Estimated by a model fitted to DFT

CoAl(110) on HfGeO4(001) (scheelite structure) | ML-predicted r2SCAN+rVV10 (remark: this method failed a lab check: a work of adhesion's change between two substrates) | work of separation 1.56 J/m²